Surrogate-model predictions

{"formula": "monoclinic hafnia", "sg": "P2_1/c", "case": "carbon–cadmium complex (C_{O}–Cd_{Hf})", "xc": "ML-DFT-HSE06", "remark": "shallow levels aren't counted", "charge-state transition level (+/0) referenced to the VBM [eV]": 3.46}